Predictions of a model fitted to DFT for known or invented materials (not simulated directly)

ML-DFT (r2SCAN) run on (Gd,W)Ox-inserted amorphous SiO2/HfO2 (inserted cations: 50% Gd, 50% W) (remark: a learned potential made the glass; this method failed a lab check; the HfO2 is largely crystalline) finished: ΔVt = -0.251 V